However they are worded, all statements below give machine-learned estimates of the named method's results, not calculations or measurements. Some random noise has been added.

The surrogate HSE06 hybrid DFT prediction for the complex binding energy for neutral defects (energy released on pairing) of a nearest-neighbor Hf(i)–Hf(i) pair in zinc blende SiGe (F-43m, modeled as an ordered alloy) is 1.6 eV.
For an interstitial Zn atom added to a vacancy whose nearest neighbours include four N in diamond-cubic Ge, the capture energy (drop in energy on adding one neutral interstitial to the neutral cluster) at the surrogate HSE06 hybrid DFT level of theory is about 2.2 eV.
At the surrogate HSE06 hybrid DFT level, the cumulative binding energy for a vacancy with two In and one S on neighbouring lattice sites in Ge (remark: all defects neutral) is about 4.3 eV.
Our surrogate HSE06 hybrid DFT estimate of the binding energy of the added interstitial for a single Ti interstitial added to a single Sn2V defect in diamond-cubic germanium (Fd$\bar{3}$m) (remark: all defects neutral) is 2.5 eV.
Entry for Pt on Ge's site next to interstitial vanadium in zinc-blende SiGe (F-43m, an ordered alloy): surrogate HSE06 hybrid DFT pairing energy (neutral pair from neutral constituents, positive = bound) = about 1.9 eV.
For the Ta–Ag complex (Ta_Si–Ag_Ge) in zincblende SiGe (an ordered alloy), the E_b (positive if bound) for neutral pair from neutral constituents at the surrogate HSE06 hybrid DFT level of theory is 2.0 eV.
For the complex formed when a single Ru interstitial joins a vacancy with two Ge on neighbouring lattice sites in diamond cubic Si (Fd-3m), we find the surrogate HSE06 hybrid DFT attachment energy (one extra neutral interstitial joining a neutral cluster, positive if bound) to be 4.02 eV.
